Output of a DFT surrogate for known or invented materials.

Ni$_2$Mn$_2$Th$_4$LaC$_5$Se (space group Cmcm, orthorhombic) was studied in ML-r2SCAN, where its shear elastic modulus equals 66 GPa.

RaSrCa2Zn2F12 (space group P21/c) was studied in ML-HSE06, where its high-frequency dielectric constant equals 2.21.

The (11-20) surface of TiFeW2 (space group P63/mcm) was studied in ML-RPBE, where its ΔE_N (RPBE) equals -2.13 eV.

glassy Sn$_{0.66}$Si$_{0.34}$O$_2$ was studied in ML-r2SCAN (remark: a learned potential made the glass), where its static relative permittivity ε$_r$ equals 10.3.

RuGaSbO$_6$(100) (space group P4$_2$nm, tetragonal) (from the bulk band edges) was studied in ML-r2SCAN, where its ionisation energy equals 6.95 eV.

Within ML-r2SCAN with hybrid band edges, a-Sr$_{0.7}$Nb$_{0.3}$O$_{1.3}$ on top of GaN (remark: a learned potential made the glass; this method failed a lab check) is found to have a CBO (barrier for electrons) of 1.48 eV.

cubic La$_2$Hf$_2$O$_7$(110) covered by tetragonal SrWO$_4$(101) was studied in ML-r2SCAN+rVV10 with HSE06 band edges, where its band offset VBM(SrWO$_4$) − VBM(La$_2$Hf$_2$O$_7$) equals -0.51 eV.

In$_2$Sr$_3$S$_6$(101) (space group I4/mmm, tetragonal) (from the bulk band edges) was studied in ML-HSE06, where its ionisation energy equals 5.25 eV.

Zn$_2$Au$_2$Si (space group I4/mmm, tetragonal) was studied in ML-r2SCAN, where its B$_0$ equals 110 GPa.

Within ML-r2SCAN, Ag$_5$LaSr$_2$S$_6$ (space group C2/m, monoclinic) (T = 300 K) is found to have a lattice contribution to thermal conductivity in the isotopically pure limit of 0.65 W/(m·K).

Within ML-r2SCAN, Al$_3$InSb$_4$ (space group P$\bar{4}$3m, cubic) is found to have a static dielectric constant of 12.6.

NbCa$_2$N$_3$ (space group Cmce, orthorhombic) was studied in ML-r2SCAN+rVV10, where its shear elastic modulus equals 48.3 GPa.

Within ML-HSE06+SOC, the Hg$_{0.6875}$Cd$_{0.3125}$Se/Cd$_{0.75}$Mg$_{0.25}$Te heterojunction on a (110) MgSe$_{0.1875}$Te$_{0.8125}$ substrate (remark: this method failed a lab check) is found to have a band offset CBM(Cd$_{0.75}$Mg$_{0.25}$Te) − CBM(Hg$_{0.6875}$Cd$_{0.3125}$Se) of 1.72 eV.

Within ML-r2SCAN, dihafnium selenide(001) (space group I4/mmm, tetragonal) is found to have a work function of 3.65 eV.

Within ML-HSE06, Se vacancy in MoSeS (space group P-3m1) (remark: further charges may be stable) is found to have a (0/-1) defect level above the top of the valence band of 0.83 eV.

Within ML-r2SCAN with HSE06's shift, glassy Ge$_{0.48}$W$_{0.26}$La$_{0.2}$Zr$_{0.06}$O$_{2.16}$ (remark: a learned potential made the glass; this method failed a lab check) is found to have a predicted optical band gap E$_g$ from the Tauc plot of 4.53 eV.

Pt$_2$PdRu(110) (space group P4/mmm, tetragonal) was studied in ML-r2SCAN, where its E$_{surf}$ equals 2.02 J/m2.

Within ML-r2SCAN with HSE06 band edges, MgLa on Ga2AsP(001) (remark: this method failed a lab check) is found to have a Schottky barrier Φ$_n$ of 0.75 eV.

IrSr$_2$P(100) (space group Amm2, orthorhombic) was studied in ML-r2SCAN, where its E$_{surf}$ equals 0.59 J/m2.

AlAg$_2$Y$_8$ (space group C2/m, monoclinic) was studied in ML-r2SCAN, where its B$_0$ equals 50.8 GPa.

Pb$_2$Cu$_2$Ca$_2$N (space group C2/m, monoclinic) was studied in ML-r2SCAN, where its intraband plasma frequency equals 3.65 eV.

Within ML-r2SCAN, SnGaTa$_2$ (space group P2$_1$/m, monoclinic) is found to have an intraband plasma frequency of 3.62 eV.

the PbHfO$_3$/BiScO$_3$ heterojunction on a (001) SrTiO$_3$ substrate was studied in an ML model of a dielectric-dependent hybrid+SOC (remark: this method failed a lab check), where its band offset CBM(BiScO$_3$) − CBM(PbHfO$_3$) equals 0.48 eV.

Within ML-r2SCAN, In$_2$Co (space group Cm, monoclinic) is found to have a B$_0$ of 77 GPa.

hexagonal YCuO$_2$(11$\bar{2}$0) covered by triclinic Nb$_2$Se$_9$(001) was studied in ML-r2SCAN+rVV10 with HSE06 band edges, where its band offset VBM(Nb$_2$Se$_9$) − VBM(YCuO$_2$) equals 0.25 eV.

the KNb$_{0.5}$Sb$_{0.5}$O$_3$/NaTa$_{0.25}$Sb$_{0.75}$O$_3$ heterojunction on a (001) Ba$_{0.5}$Ca$_{0.5}$HfO$_3$ substrate was studied in an ML model of a dielectric-dependent hybrid+SOC (remark: this method failed a lab check), where its band offset VBM(KNb$_{0.5}$Sb$_{0.5}$O$_3$) − VBM(NaTa$_{0.25}$Sb$_{0.75}$O$_3$) equals 0.15 eV.

Sr3LaAl4 (space group P4/mmm) was studied in ML-r2SCAN, where its B$_0$ equals 35.6 GPa.

MgSn$_3$O$_4$(221) (space group P2$_1$3, cubic) was studied in ML-r2SCAN, where its E$_{surf}$ equals 0.46 J/m2.

ScY$_2$Ge$_2$ (space group P4/mbm, tetragonal) was studied in ML-r2SCAN, where its predicted band gap E$_g$ equals 0.00 eV.

the cubic NbC(100)/cubic HoTl(100) interface, lattice match 2 was studied in ML-r2SCAN+rVV10 (remark: this method failed a lab check), where its work of separation (WoS) equals 2.85 J/m2.

Within ML-r2SCAN+rVV10, SnGe$_4$Te$_5$(201) (space group Cm, monoclinic) is found to have an ionisation energy of 4.67 eV.

WBeN$_2$ (space group Pnnm, orthorhombic) was studied in ML-HSE06, where its predicted band gap E$_g$ equals 1.82 eV.